Machine-learning estimates, not calculations

{"formula": "Pm-3m Ni3Ge(111)/P-3m1 La2O3(0001) interface", "xc": "ML-estimated r²SCAN+rVV10", "remark": "this method failed a lab check: work of separation", "work of separation [J/m²]": 1.18}
{"formula": "Fm-3m CaSe(100)/F-43m SiC(110) interface", "xc": "ML-estimated r²SCAN+rVV10", "work of separation [J/m²]": 0.58}
{"formula": "Fm-3m ZrC(100)/Pm-3m Fe4N(100) interface", "xc": "ML-estimated r²SCAN+rVV10", "work of separation [J/m²]": 3.8}
{"formula": "Pm-3m YbPd(110)/P-31m Ta2N(10-10) interface", "xc": "ML-estimated r²SCAN+rVV10", "work of separation [J/m²]": 2.68}